Cd₃ZrO₅ (P1̄) by ML-DFT (r2SCAN) => heat of formation -2.03 eV per atom
Ca₄Lu₂ScAl₄FeO₁₆ (P2₁/c), (012) surface plane by ML-DFT (r2SCAN) => E_surf 1.53 J m⁻²